At the ML-HSE06 level, the (10-2) surface plane of Ba9Mg3GaRhO15 in P21/m (from the bulk band edges) shows an ionisation energy of 3.3 eV.
At the ML-r2SCAN level, the (120) surface plane of Mg2ZnHgIr2Br12F4 in P-1 (from the bulk band edges) shows an ionisation energy of 6.7 eV.
According to ML-HSE06, the (100) surface plane of Sr(PF6)F in P-1 (from the bulk band edges) has an ionisation energy of 10.4 eV.
At the ML-r2SCAN+rVV10 level, the (100) surface plane of Ba4P2S in Cc (from the bulk band edges) shows an ionisation energy of 3.0 eV.
At the ML-r2SCAN level, the (31-1) surface plane of BaSrCu4Te4 in P21/m (from the bulk band edges) shows an ionisation energy of 3.9 eV.
At the ML-HSE06 level, the (110) surface plane of aluminum monophosphide in F-43m (from the bulk band edges) shows an ionisation energy of 6.2 eV.
At the ML-r2SCAN level, the (001) surface plane of KSm2AgS4 in Cmcm (from the bulk band edges) (remark: 4f levels left out) shows an ionisation energy of 5.1 eV.
At the ML-r2SCAN level, the (21-31) surface plane of dilithium peroxide in P-62m (from the bulk band edges) shows an ionisation energy of 4.4 eV.